# A fitted model's guesses for possibly hypothetical materials (not calculations)

Calculations on ZnCaSe₂ (space group Pna2₁, orthorhombic) with ML-r2SCAN+rVV10 yield a formation energy from the elements of -1.38 eV atom⁻¹.

Calculations on Al₃CrSc₂ (space group R-3m, rhombohedral) with ML-r2SCAN yield a shear modulus of 74 GPa.

With ML-r2SCAN+rVV10, we obtain for BiHgIn₃Se₃S₄ (space group P-1, triclinic) a shear modulus of 17.1 GPa.

With ML-HSE06, we obtain for LiCaF3 (space group R3c) a predicted bandgap energy of 9.57 eV.